Estimates for ideal, clean interfaces

| Crystal | Theory | Remark | Ideal work of separation [J m-2] |
|---|---|---|---|
| interface between K(110) and X2 oxyorthosilicate-type Y2SiO5(001) | ML-r2SCAN+rVV10 | this method failed a lab check: a work of adhesion's change between two substrates | 0.65 |
| R-3m RbErS2(0001) on P42/mmc PtS(100) | ML-r2SCAN+rVV10 | - | 0.69 |
| interface between Cr(110) and fluorite-type CeO2(111) | ML-r2SCAN+rVV10 | this method failed a lab check: a work of adhesion's change between two substrates | 2.81 |
| Fm-3m LaBi(100) on Fm-3m Ca(111) | ML-r2SCAN+rVV10 | - | 1.18 |